Calculated results with some random noise added

crystal & system & theory & remark & +4/+3 charge-state transition energy above the VBM [eV] \\
\hline
ferroelectric orthorhombic HfO2 & complex of N on the O site and Si at a Hf site & approximate HSE06 & N_O–Si_Hf(+4) has rearranged away from the named sites & 1.27 \\